* HfMoO2 in P-1: ML-DFT-r2SCAN predicted energy band gap 0.0 eV
* Au6CdFeMg3 in P-1: ML-DFT-r2SCAN modulus of rigidity (G) 28 GPa
* Ca2Sr in I-4m2: ML-DFT-r2SCAN modulus of rigidity (G) 7 GPa
* Ca3Mg9Ni2Ru in C2/m: ML-DFT-r2SCAN predicted energy band gap 0.0 eV
* CaZn2As2(0001) covered by TaAs(001): ML-r²SCAN+rVV10 with HSE06 band edges (remark: this method failed a lab check) n-type Schottky barrier height 0.6 eV
* PdSr2Zn in Amm2: ML-DFT-r2SCAN resistivity ρ at 300 K 19 μΩ cm
* As21Ga10Si18Se42Te9 glass: ML-r²SCAN+D3 (remark: a learned potential made the glass) energy of formation -0.2 eV per atom
* BGa2Pt6 (311) in Fm-3m: ML-DFT-r2SCAN surface energy 1.2 J/m^2
* titanium in P6_3/mmc, Ir at infinite dilution: ML-DFT-r2SCAN heat of solution ΔH_sol from the pure element -1.4 eV
* Co2Fe7Hf3 in R-3m: ML-DFT-r2SCAN formation energy -0.2 eV per atom
* GaAs1−xSbx (x = 0.125)–Al0.25Ga0.75As0.9375Sb0.0625 heterointerface (substrate: GaSb(001)): ML-HSE06 + spin-orbit coupling (remark: this method failed a lab check) conduction band offset Ec(Al0.25Ga0.75As0.9375Sb0.0625) − Ec(GaAs0.875Sb0.125) 0.2 eV
* bilayer TaS2I2: ML-r²SCAN+rVV10 (remark: this method failed a lab check) interfacial work of separation 0.23 J/m^2
* As2AuGd2O in C2/m: ML-DFT-HSE06 predicted energy band gap 0.1 eV
* RhW2Ir in Cmcm, (101) surface: ML-DFT-PBEsol surface energy 3.3 J/m^2
* PTi3 (010) in Cmcm: ML-DFT-r2SCAN electron work function 4.0 eV
* Ca2Ta3Zn2 in R3m: ML-DFT-r2SCAN predicted energy band gap 0.0 eV